ML-r2SCAN+rVV10 predicts that the HfN(100)–monolayer MoSSe (Se side down) interface has a work of adhesion W$_{adh}$ for rigid separation of 1.19 J/m².
ML-r2SCAN+rVV10 gives the ZrSiSe–monolayer WSi$_2$N$_4$ interface a work of adhesion W$_{adh}$ for rigid separation of 0.31 J/m².
ML-r2SCAN+rVV10 predicts that the Ir(111)–monolayer phosphorene interface has a work of adhesion W$_{adh}$ for rigid separation of 3.42 J/m².
ML-r2SCAN+rVV10 predicts that the ZrSiSe–monolayer MoSSe (S side down) interface has a work of adhesion W$_{adh}$ for rigid separation of 0.30 J/m².
ML-r2SCAN+rVV10 predicts that the IrO$_2$(110)–monolayer MoSe$_2$ interface has a work of adhesion W$_{adh}$ for rigid separation of 0.51 J/m².
ML-r2SCAN+rVV10 gives monolayer GeS on TaN(100) a work of adhesion W$_{adh}$ for rigid separation of 2.70 J/m².
ML-r2SCAN+rVV10 gives the Ag(110)–monolayer PtS$_2$ interface a work of adhesion W$_{adh}$ for rigid separation of 0.93 J/m².
ML-r2SCAN+rVV10 gives monolayer WS2 on RuAl(110) a work of adhesion W$_{adh}$ for rigid separation of 1.36 J/m².
ML-r2SCAN+rVV10 gives monolayer ZrNCl on AuIn2(111) a work of adhesion W$_{adh}$ for rigid separation of 0.29 J/m².
ML-r2SCAN+rVV10 gives monolayer MoSi2N4 on PdTe2 a work of adhesion W$_{adh}$ for rigid separation of 0.27 J/m².
ML-r2SCAN+rVV10 predicts that monolayer MoS2 on PtTe2 has a work of adhesion W$_{adh}$ for rigid separation of 0.28 J/m².
ML-r2SCAN+rVV10 predicts that monolayer WSi2N4 on Sc(0001) has a work of adhesion W$_{adh}$ for rigid separation of 0.76 J/m².
ML-r2SCAN+rVV10 gives monolayer PtSe2 on Os(10-10) a work of adhesion W$_{adh}$ for rigid separation of 2.44 J/m².
ML-r2SCAN+rVV10 gives the Sb(01$\bar{1}$2)–monolayer WSSe (S side down) interface a work of adhesion W$_{adh}$ for rigid separation of 0.35 J/m².
ML-r2SCAN+rVV10 gives the Pd(100)–monolayer BiOBr interface a work of adhesion W$_{adh}$ for rigid separation of 0.80 J/m².
ML-r2SCAN+rVV10 predicts that monolayer arsenene on Ru(10-11) has a work of adhesion W$_{adh}$ for rigid separation of 2.89 J/m².
ML-r2SCAN+rVV10 predicts that the 1T-TaS$_2$–monolayer Bi$_2$Te$_3$ interface has a work of adhesion W$_{adh}$ for rigid separation of 0.28 J/m².
ML-r2SCAN+rVV10 predicts that the Y(10$\bar{1}$0)–monolayer TiS$_3$ interface has a work of adhesion W$_{adh}$ for rigid separation of 6.31 J/m².
ML-r2SCAN+rVV10 gives the Td-MoTe$_2$–monolayer SnSe$_2$ interface a work of adhesion W$_{adh}$ for rigid separation of 0.26 J/m².
ML-r2SCAN+rVV10 predicts that the VN(100)–monolayer α-In$_2$Se$_3$ (tetrahedral In down) interface has a work of adhesion W$_{adh}$ for rigid separation of 0.42 J/m².
ML-r2SCAN+rVV10 predicts that the Ni(110)–monolayer TiS$_3$ interface has a work of adhesion W$_{adh}$ for rigid separation of 2.99 J/m².
ML-r2SCAN+rVV10 gives monolayer GeS on Mo(110) a work of adhesion W$_{adh}$ for rigid separation of 4.21 J/m².
ML-r2SCAN+rVV10 gives the Ru(10$\bar{1}$1)–monolayer GaS interface a work of adhesion W$_{adh}$ for rigid separation of 1.32 J/m².
ML-r2SCAN+rVV10 predicts that the Cu(100)–monolayer WSe$_2$ interface has a work of adhesion W$_{adh}$ for rigid separation of 0.86 J/m².
ML-r2SCAN+rVV10 predicts that monolayer ZrSe2 on TaN(110) has a work of adhesion W$_{adh}$ for rigid separation of 1.82 J/m².
ML-r2SCAN+rVV10 predicts that monolayer MoSSe (Se side down) on Al(100) has a work of adhesion W$_{adh}$ for rigid separation of 0.41 J/m².
ML-r2SCAN+rVV10 gives the Ir(110)–monolayer InSe interface a work of adhesion W$_{adh}$ for rigid separation of 2.06 J/m².
ML-r2SCAN+rVV10 gives monolayer MoTe2 on Sc(0001) a work of adhesion W$_{adh}$ for rigid separation of 1.64 J/m².
ML-r2SCAN+rVV10 gives monolayer GeSe on Cr(110) a work of adhesion W$_{adh}$ for rigid separation of 4.43 J/m².
ML-r2SCAN+rVV10 gives the Cu(110)–monolayer SnS interface a work of adhesion W$_{adh}$ for rigid separation of 1.42 J/m².
ML-r2SCAN+rVV10 gives monolayer MoSSe (Se side down) on Hf(0001) a work of adhesion W$_{adh}$ for rigid separation of 2.12 J/m².
ML-r2SCAN+rVV10 predicts that monolayer SnS2 on Ni(111) has a work of adhesion W$_{adh}$ for rigid separation of 2.83 J/m².